Estimated by a model fitted to DFT

1. Zr (0001)/baddeleyite-type ZrO₂ (1̄11) interface: surrogate r²SCAN+rVV10 (remark: this method failed a lab check: a work of adhesion's change between two substrates) work of interfacial separation per unit area 2.38 J m⁻²
2. Cu₃NbSe₄ (100) on a SrHfO₃ (010) substrate: surrogate r²SCAN+rVV10 interface separation energy 1.06 J m⁻²
3. Mo₂N (100) on a CoAl (110) substrate: surrogate r²SCAN+rVV10 interface separation energy 3.55 J m⁻²
4. P63/m Ti3Se4(11-20) on Pm-3n Mo3Ge(100): surrogate r²SCAN+rVV10 interface separation energy 1.95 J m⁻²
5. Ni (100) on an As (0001) substrate: surrogate r²SCAN+rVV10 interface separation energy 2 J m⁻²
6. CoPt (001) on a Sr₂Ge (001) substrate: surrogate r²SCAN+rVV10 (remark: this method failed a lab check: work of separation) interface separation energy 2.53 J m⁻²
7. Ir (110) on a K₃P (101̄0) substrate: surrogate r²SCAN+rVV10 (remark: this method failed a lab check: work of separation) interface separation energy 1.77 J m⁻²
8. Na (110) on a tetragonal MoO₂ (001) substrate: surrogate r²SCAN+rVV10 interface separation energy 1.27 J m⁻²
9. YB₁₂ (111) on a ScAs (100) substrate: surrogate r²SCAN+rVV10 interface separation energy 2.22 J m⁻²
10. TbMg (100) on a CaCd₂P₂ (0001) substrate: surrogate r²SCAN+rVV10 (remark: this method failed a lab check: work of separation) interface separation energy 2.06 J m⁻²
11. PdTe (101̄0) on a Ca₃WO₆ (101̄) substrate: surrogate r²SCAN+rVV10 (remark: this method failed a lab check: work of separation) interface separation energy 0.6 J m⁻²
12. CuAlSe₂ (110) on a RbBr (110) substrate: surrogate r²SCAN+rVV10 interface separation energy 0.31 J m⁻²